Estimated by a model fitted to DFT

| Compound | Method | Remark | Interfacial work of separation [J m-2] |
|---|---|---|---|
| Pt2Si(101) (I4/mmm) on top of TaNi3(010) (Pmmn) | ML-r2SCAN+rVV10 | - | 3.87 |
| CuTe(001) (Pmmn) on top of SrSn(001) (Cmcm) | ML-r2SCAN+rVV10 | - | 0.55 |
| ZrRu(100) (Pm-3m) on top of TbZn(100) (Pm-3m) | ML-r2SCAN+rVV10 | - | 4.15 |
| Co(110) (Fm-3m) on top of TaS3(10-1) (P2_1/m) | ML-r2SCAN+rVV10 | - | 2.06 |
| R-3c NdAlO3(0001) on Pnma BaCO3(100) | ML-r2SCAN+rVV10 | - | 1.08 |
| Nb3Au(110) (Pm-3n) on top of CoSi2(110) (Fm-3m) | ML-r2SCAN+rVV10 | - | 4.15 |
| Fm-3m Cu(110) on R-3m Ca2AsI(0001) | ML-r2SCAN+rVV10 | this method failed a lab check: work of separation | 0.41 |
| CuGaS2(110) (I-42d) on top of MgGeN2(010) (Pna2_1) | ML-r2SCAN+rVV10 | - | 0.9 |
| Al(110) (Fm-3m) on top of Pd2B(010) (Pnnm) | ML-r2SCAN+rVV10 | - | 2.8 |
| LaCu2(10-11) (P6/mmm) on top of TmIn3(111) (Pm-3m) | ML-r2SCAN+rVV10 | - | 2.01 |
| Na2HgO2(001) (I4/mmm) on top of AgGaS2(110) (I-42d) | ML-r2SCAN+rVV10 | - | 0.31 |
| Im-3m Ir3Ge7(110) on P-4m2 InGaSb2(100) [zincblende (110)] | ML-r2SCAN+rVV10 | this method failed a lab check: work of separation | 1.44 |
| Hf5Si3(10-10) (P6_3/mcm) on top of Rh(110) (Fm-3m) | ML-r2SCAN+rVV10 | - | 5.86 |
| RbSmO2(10-14) (R-3m) on top of CaCN2(01-12) (R-3m) | ML-r2SCAN+rVV10 | - | 0.77 |
| Pm-3m YbPd(110) on I41md TaP(001) | ML-r2SCAN+rVV10 | - | 3.12 |
| SrZrO3(110) (Pm-3m) on top of BaMg2Sb2(0001) (P-3m1) | ML-r2SCAN+rVV10 | - | 1.05 |